formula & functional & interface energy [J/m^2] \\
\hline
TiRu on top of InAs(001) & ML-DFT (r2SCAN) & 0.89 \\
YS on top of AlGaN2(10-10) & ML-DFT (r2SCAN) & 0.35 \\
Ti3Pt5 on top of CdZnTe2(001) & ML-DFT (r2SCAN) & 1.03 \\
ScAg4 on In2AsP(110) & ML-DFT (r2SCAN) & 0.14 \\
BaGe on top of Si(110) & ML-DFT (r2SCAN) & 0.54 \\
Pt2Sn3 on top of Si(110) & ML-DFT (r2SCAN) & 0.51 \\
MoNi3 on top of Si(110), with interfacial Er & ML-DFT (r2SCAN) & -0.57 \\
ZrZn2 on top of AlN(000-1) & ML-DFT (r2SCAN) & 1.32 \\
Ti3Ga on top of CdZnTe2(001) & ML-DFT (r2SCAN) & 0.39 \\
ScPd on top of CdTe(001) & ML-DFT (r2SCAN) & 0.03 \\
TiPt8 on top of BAs(001) & ML-DFT (r2SCAN) & 0.46 \\
Re on top of Ga2AsSb(110) & ML-DFT (r2SCAN) & 1.36 \\